Neural-network predictions (not simulated directly):

SrGaMoO5 (C2/c); ML-r2SCAN+U; enthalpy of formation -2.4 eV/atom
CaTi2ZnS3O15 (R3c); ML-r2SCAN; bulk modulus K 102 GPa
ZrSc2B6Ir9 (P6/mmm), (10-12) surface; ML-r2SCAN+rVV10; E_vac − EF 4.7 eV
CaCeTa2O8 (C2); ML-PBEsol; predicted energy band gap 1.7 eV
Ga3BP4 (P-43m); ML-r2SCAN; static dielectric constant ε0 11
Pd7Se2(001) on WP2(111); ML-r2SCAN+rVV10 (remark: this method failed a lab check); separation work 2.9 J/m²
AlSiCN (Pca21), carriers: holes; ML-HSE06 with spin-orbit coupling where it matters, averaged at 300 K; average hole effective mass (HSE06) 0.9 m₀
AuGa2 deposited on Ge(100); ML-r2SCAN; interfacial energy 0.7 J/m²
C6H5NO7PbSe (P-1); ML-r2SCAN+rVV10; effective mass of holes 5 m₀
Nb15AlC8 (Cm); ML-r2SCAN; predicted energy band gap 0.0 eV
LiNbSe2 (P63/mmc), F_Se defect; ML-DD-RSH-CAM (remark: further charges may be stable); (+/0) level relative to the valence band maximum 0.6 eV
Bi21.1W11.8O67.1 glass; ML-r2SCAN+rVV10 (remark: a learned potential made the glass); gravimetric density 7.6 g/cm^3
β-Ti, isolated Mn solute atom; ML-r2SCAN; solution energy E_sol (elemental solute reference) -0.1 eV
amorphous HfO2 covered by largely disordered NiPt; ML-r2SCAN (remark: a learned potential made the glass); unrelaxed W_sep 1.7 J/m²
W2B(001) on AgGaS2(101); ML-r2SCAN+rVV10 (remark: this method failed a lab check); separation work 2.7 J/m²
TmCuSe2 (Pnma), Mg_Tm defect; ML-r2SCAN with HSE06 band edges (remark: further charges may be stable; 4f levels left out); (+/0) level relative to the valence band maximum 0.0 eV